Approximate values from a learned model for real and hypothetical materials (not first-principles results)

| Formula | Symmetry | Theory | m_e* [m0] |
|---|---|---|---|
| Be3AsN | R-3c | ML-DFT-r2SCAN | 0.3 |
| silver gallium oxide (AgGa3O6) | P21/c | ML-DFT-r2SCAN | 3 |
| lead scandium titanium oxide (Pb6Sc2Ti4O17) | P63/mmc | ML-DFT-r2SCAN | 1.8 |
| bismuth lanthanum tantalum oxide (Bi3LaTa4O16) | P2 | ML-r2SCAN+rVV10 | 1.6 |
| Na2BeTe2 | Ibca | ML-r2SCAN+rVV10 | 0.6 |
| barium dysprosium niobium oxide (Ba2DyNbO6) | P-6 | ML-DFT-r2SCAN | 1.2 |
| Ga4Se3O | P63mc | ML-r2SCAN+rVV10 | 0.3 |
| NaGd(SO4)2 | P21/m | ML-DFT-r2SCAN | 44 |
| strontium beryllium phosphide (SrBe2P4) | Fdd2 | ML-DFT-r2SCAN | 0.5 |
| lithium niobium oxide (LiNbO3) | P4/mbm | ML-DFT-r2SCAN | 0.5 |
| RbPTeO5 | P-1 | ML-DFT-r2SCAN | 1.7 |
| zinc beryllium selenide (ZnBe3Se4) | Pmn21 | ML-r2SCAN+rVV10, without spin-orbit coupling, over all directions | 0.4 |
| FrMnFe2PbCl11 | P63 | ML-r2SCAN+U+rVV10 | 27 |
| C2H5CaS | P21/c | ML-r2SCAN+rVV10 | 1.4 |
| BaMn2Ge2O8 | P-3m1 | ML-r2SCAN+U | 2.7 |
| C3H7ClFN | P21/c | ML-r2SCAN+rVV10 | 2.1 |